Machine-learning estimates, not calculations

Within surrogate r2SCAN+rVV10, Pnnm FeSe2(001) on R-3 La4Ti3O12(01-12) is found to have an ideal work of separation (W_sep) of 0.7 J/m2.
a hexagonal Nb4AlC3(0001)/tetragonal NaMgAs(001) junction was studied in surrogate r2SCAN+rVV10 (remark: this method failed a lab check: work of separation), where its ideal work of separation (W_sep) equals 0.8 J/m2.
Within surrogate r2SCAN+rVV10, a cubic niobium carbide (100)/cubic lead telluride (100) junction (remark: this method failed a lab check: work of separation) is found to have an ideal work of separation (W_sep) of 0.9 J/m2.
Pm-3m MgAu(110) on C2/c SrAl4O7(001) was studied in surrogate r2SCAN+rVV10 (remark: this method failed a lab check: work of separation), where its ideal work of separation (W_sep) equals 1.4 J/m2.
a cubic Laves phase YPt2(111)/orthorhombic indium(I) bromide (010) junction was studied in surrogate r2SCAN+rVV10 (remark: this method failed a lab check: work of separation), where its ideal work of separation (W_sep) equals 1.5 J/m2.
a cubic SiC2N4(100)/cubic barium sulfide (100) junction was studied in surrogate r2SCAN+rVV10, where its ideal work of separation (W_sep) equals 0.8 J/m2.
Fm-3m LaMg3(100) on P-31m BaSb2O6(10-12) was studied in surrogate r2SCAN+rVV10 (remark: this method failed a lab check: work of separation), where its ideal work of separation (W_sep) equals 3.4 J/m2.
a Fe2P-type palladium silicide (10-10)/tetragonal dizirconium silicide (101) junction was studied in surrogate r2SCAN+rVV10, where its ideal work of separation (W_sep) equals 3.6 J/m2.
Within surrogate r2SCAN+rVV10, a cubic V3Sn(100)/face-centered cubic palladium(110) junction is found to have an ideal work of separation (W_sep) of 4.5 J/m2.
Within surrogate r2SCAN+rVV10, an orthorhombic Pd3Te2(110)/cubic silicon(111) junction (remark: this method failed a lab check: work of separation) is found to have an ideal work of separation (W_sep) of 2.5 J/m2.
P6/mmm VB2(10-12) on Pm-3m Mg3NF3(100) was studied in surrogate r2SCAN+rVV10 (remark: this method failed a lab check: work of separation), where its ideal work of separation (W_sep) equals 2.3 J/m2.
Within surrogate r2SCAN+rVV10, a rock-salt ThGe(100)/tetragonal cadmium germanium arsenide (101) junction (remark: this method failed a lab check: work of separation) is found to have an ideal work of separation (W_sep) of 1.1 J/m2.